Estimated by a model fitted to DFT

Formula & Space group & System & Method & Remark & Result \\
\hline
4H-SiC & P63mc & B on C's site next to Bi on Si's site & ML-estimated HSE & - & binding energy (positive if they attract) (between neutral defects) 3.13 eV \\
monoclinic HfO2 & P21/c & Ni on Hf's site next to interstitial vanadium (V, which isn't a vacancy) & ML-predicted HSE & shallow levels aren't counted & transition level above valence band (0/-1) 3.7 eV \\